Rough figures, taken from calculations and perturbed at random

| Compound | Space group | Case | Method | Remark | Binding energy (neutral defects, positive means attraction) [eV] |
|---|---|---|---|---|---|
| HfO2 (hafnium oxide) | Pca2_1, No. 29 | magnesium replacing hafnium paired with nitrogen replacing oxygen | approximate HSE06 | the host may rearrange around Mg_Hf–N_O(0); the host may rearrange around Mg_Hf(0) | 3.06 |